Surrogate-model predictions

At the ML-HSE06 level, Cr at an interstitial site and the Ni interstitial on neighbouring sites in monoclinic ZrO2 [P21/c] shows a binding energy (positive if they attract) (Cr_i(+1) + Ni_i(+1) → Cr_i–Ni_i(+2)) of 0.14 eV.
According to ML-HSE06, a complex of Al at a C site and Cl at a C site in 4H-SiC has a binding energy at E_F = the conduction band's bottom of 0.14 eV.